Predictions of a model fitted to DFT for possibly hypothetical materials (not simulated directly):

Compound & Functional & Remark & Work of adhesion (capped at twice the metal surface energy) [J/m^2] \\
\hline
Re(0001) on Ta2C(01−12) (anti-CdI2 structure) & ML-r2SCAN+rVV10 & this method failed a lab check & 4.23 \\
PdSi(111) covered by K(110) & ML-r2SCAN+rVV10 & this method failed a lab check & 0.261 \\
VSi$_2$(0001) covered by Au(111) & ML-r2SCAN+rVV10 & this method failed a lab check & 2.46 \\
Pb(111) on MgO(001) (rock salt structure) & ML-r2SCAN+rVV10 & this method failed a lab check & 0.415 \\
ε-TaN-type TaN(10$\bar{1}$1) covered by Zr(0001) & ML-r2SCAN+rVV10 & this method failed a lab check & 4.07 \\
NbC(110) covered by CuZn(110) & ML-r2SCAN+rVV10 & this method failed a lab check & 3.21 \\
Zr(0001) on Co-ended CoSi(111) (FeSi structure) & ML-r2SCAN+rVV10 & this method failed a lab check & 4.00 \\
MoC(10$\bar{1}$1) covered by CuAu(101) & ML-r2SCAN+rVV10 & this method failed a lab check & 2.85 \\
BaF$_2$(111) covered by Pb(111) & ML-r2SCAN+rVV10 & this method failed a lab check & 0.292 \\
LiYF$_4$(101) covered by Ir(111) & ML-r2SCAN+rVV10 & this method failed a lab check & 0.51 \\
Ta-terminated Ta$_2$AlC(0001) covered by Cu(111) & ML-r2SCAN+rVV10 & this method failed a lab check & 3.68 \\
Sn(100) on HfSiO4(100) (zircon structure) & ML-r2SCAN+rVV10 & this method failed a lab check & 0.54 \\
Al$_2$SiO$_5$(101) covered by NiAl(110) & ML-r2SCAN+rVV10 & this method failed a lab check & 0.76 \\
LaOBr(001) covered by Zn(0001) & ML-r2SCAN+rVV10 & this method failed a lab check & 0.283 \\
MgSiN$_2$(100) covered by Pb(001) & ML-r2SCAN+rVV10 & this method failed a lab check & 0.88 \\
KBr(110) covered by Mo(110) & ML-r2SCAN+rVV10 & this method failed a lab check & 0.60 \\
Al$_2$SiO$_5$(101) covered by Au(001) & ML-r2SCAN+rVV10 & this method failed a lab check & 0.60 \\
TaB(101) covered by Cu(111) & ML-r2SCAN+rVV10 & this method failed a lab check & 3.62 \\
CaF$_2$(110) covered by Pt(001) & ML-r2SCAN+rVV10 & this method failed a lab check & 0.62 \\
ZnO(11$\bar{2}$0) covered by Os(0001) & ML-r2SCAN+rVV10 & this method failed a lab check & 1.79 \\
ZrO2-terminated BaZrO$_3$(001) covered by Pt$_3$Sn(111) & ML-r2SCAN+rVV10 & this method failed a lab check & 1.20 \\
YOF(0001) covered by Ir(001) & ML-r2SCAN+rVV10 & this method failed a lab check & 0.57 \\
W(110) on SrMoO3(110) (cubic perovskite structure) & ML-r2SCAN+rVV10 & this method failed a lab check & 2.98 \\
AgMg(110) on Pt-ended PtCoO2(0001) (delafossite structure) & ML-r2SCAN+rVV10 & this method failed a lab check & 2.19 \\
Pt$_2$Si(100) covered by RuAl(110) & ML-r2SCAN+rVV10 & this method failed a lab check & 3.80 \\
BeAl$_2$O$_4$(101) covered by Ag(111) & ML-r2SCAN+rVV10 & this method failed a lab check & 0.82 \\
Co(0001) on Sr-ended SrMoO3(001) (cubic perovskite structure) & ML-r2SCAN+rVV10 & this method failed a lab check & 1.44 \\
Ag(111) on BN(0001) (layered boron nitride structure) & ML-r2SCAN+rVV10 & this method failed a lab check & 0.421 \\
NiAl(110) on PdCoO2(01−12) (delafossite structure) & ML-r2SCAN+rVV10 & this method failed a lab check & 2.34 \\
ReB$_2$(11$\bar{2}$0) covered by W(110) & ML-r2SCAN+rVV10 & this method failed a lab check & 5.8 \\
Ti$_2$N(101) covered by Ir(001) & ML-r2SCAN+rVV10 & this method failed a lab check & 4.81 \\
Sn-terminated Zr$_2$SnC(0001) covered by Pt(001) & ML-r2SCAN+rVV10 & this method failed a lab check & 4.32 \\